Approximate values from a learned model for materials that may not exist

Q: What does ML-DFT (r2SCAN) give for MgHf2Pd2 (space group P4/mbm, No. 127)?
A: The plasmonic quality factor −ε_1/ε_2 at 633 nm is 0.1.

Task: estimate the ML-DFT (r2SCAN) result for TiPd2Be (space group Fm-3m, No. 225).
Answer: plasmonic quality factor −ε_1/ε_2 at 633 nm 0.1

Q: What does ML-DFT (r2SCAN) give for CrCuRh6 (space group P4/mmm)?
A: The plasmonic quality factor −ε_1/ε_2 at 633 nm is 0.8.

Task: estimate the ML-DFT (r2SCAN) result for Mg4N (space group I4/m, No. 87).
Answer: plasmonic quality factor −ε_1/ε_2 at 633 nm 0.6

Task: estimate the ML-DFT (r2SCAN) result for SrCaAl2 (space group Cmcm).
Answer: plasmonic quality factor −ε_1/ε_2 at 633 nm 0.4

Q: What does ML-DFT (r2SCAN) give for Y5Cr7Ge7Te15 (space group P-1, No. 2)?
A: The plasmonic quality factor −ε_1/ε_2 at 633 nm is 0.0.

Q: What does ML-DFT (r2SCAN) give for Ba2Y4In5Ga5Sb4 (space group P4/mmm, No. 123)?
A: The plasmonic quality factor −ε_1/ε_2 at 633 nm is 0.3.

Task: estimate the ML-DFT (r2SCAN) result for Ag2Au3In2 (space group C2/m).
Answer: plasmonic quality factor −ε_1/ε_2 at 633 nm 1.4

Task: estimate the ML-DFT (r2SCAN) result for SrPd2PtAs (space group P4/nmm, No. 129).
Answer: plasmonic quality factor −ε_1/ε_2 at 633 nm 0.1

Task: estimate the ML-DFT (r2SCAN) result for Dy3YZr13N8 (space group P-1).
Answer: plasmonic quality factor −ε_1/ε_2 at 633 nm 0.0

Task: estimate the ML-DFT (r2SCAN) result for Hf4PdZn (space group P3, No. 143).
Answer: plasmonic quality factor −ε_1/ε_2 at 633 nm 0.1

Task: estimate the ML-DFT (r2SCAN) result for PdNi4Cu (space group C2/c).
Answer: plasmonic quality factor −ε_1/ε_2 at 633 nm 0.7

Task: estimate the ML-DFT (r2SCAN) result for Ca4Sb7Pt7Rh12 (space group R-3m, No. 166).
Answer: plasmonic quality factor −ε_1/ε_2 at 633 nm 0.2

Task: estimate the ML-DFT (r2SCAN) result for Ca2YInRh (space group P-6, No. 174).
Answer: plasmonic quality factor −ε_1/ε_2 at 633 nm 0.3

Task: estimate the ML-DFT (r2SCAN) result for NiGaAl (space group Pnma, No. 62).
Answer: plasmonic quality factor −ε_1/ε_2 at 633 nm 0.3

Task: estimate the ML-DFT (r2SCAN) result for MgAu4Zn (space group F-43m, No. 216).
Answer: plasmonic quality factor −ε_1/ε_2 at 633 nm 0.9

Task: estimate the ML-DFT (r2SCAN) result for Ca3Zn9Si2 (space group Immm, No. 71).
Answer: plasmonic quality factor −ε_1/ε_2 at 633 nm 0.4

Q: What does ML-DFT (r2SCAN) give for Ca5PdPt4 (space group P4/mmm)?
A: The plasmonic quality factor −ε_1/ε_2 at 633 nm is 1.2.

Task: estimate the ML-DFT (r2SCAN) result for Cu3Ti4O8 (space group R-3m, No. 166).
Answer: plasmonic quality factor −ε_1/ε_2 at 633 nm 0.0

Q: What does ML-DFT (r2SCAN) give for Si3Al2 (space group P-1, No. 2)?
A: The plasmonic quality factor −ε_1/ε_2 at 633 nm is 0.1.

Q: What does ML-DFT (r2SCAN) give for Ca2Cu2Pt15 (space group R-3m, No. 166)?
A: The plasmonic quality factor −ε_1/ε_2 at 633 nm is 0.5.

Task: estimate the ML-DFT (r2SCAN) result for Y6Al9Cu8Rh12 (space group I-4m2, No. 119).
Answer: plasmonic quality factor −ε_1/ε_2 at 633 nm 0.3

Task: estimate the ML-DFT (r2SCAN) result for InPd4Cu5 (space group P4/mmm, No. 123).
Answer: plasmonic quality factor −ε_1/ε_2 at 633 nm 0.6

Q: What does ML-DFT (r2SCAN) give for Sr3MgAg2SbRh5 (space group P4/mmm, No. 123)?
A: The plasmonic quality factor −ε_1/ε_2 at 633 nm is 0.2.

Task: estimate the ML-DFT (r2SCAN) result for Mo2Co6Pt (space group C2/m).
Answer: plasmonic quality factor −ε_1/ε_2 at 633 nm 0.0

Q: What does ML-DFT (r2SCAN) give for AuMn3 (space group R3)?
A: The plasmonic quality factor −ε_1/ε_2 at 633 nm is 0.0.

Q: What does ML-DFT (r2SCAN) give for Sr2TaMoO6 (space group P4/mmm)?
A: The plasmonic quality factor −ε_1/ε_2 at 633 nm is 0.3.

Q: What does ML-DFT (r2SCAN) give for Ca6Hf2Mg6ZnGa3 (space group C2/m, No. 12)?
A: The plasmonic quality factor −ε_1/ε_2 at 633 nm is 0.4.

Q: What does ML-DFT (r2SCAN) give for Sr3CuZn (space group Cmcm, No. 63)?
A: The plasmonic quality factor −ε_1/ε_2 at 633 nm is 1.0.

Q: What does ML-DFT (r2SCAN) give for Sr5Rh3 (space group P63/mcm, No. 193)?
A: The plasmonic quality factor −ε_1/ε_2 at 633 nm is 0.1.

Task: estimate the ML-DFT (r2SCAN) result for Fe3Pd4Al8 (space group I4/mmm).
Answer: plasmonic quality factor −ε_1/ε_2 at 633 nm 0.2

Q: What does ML-DFT (r2SCAN) give for V3W (space group R3m, No. 160)?
A: The plasmonic quality factor −ε_1/ε_2 at 633 nm is 0.0.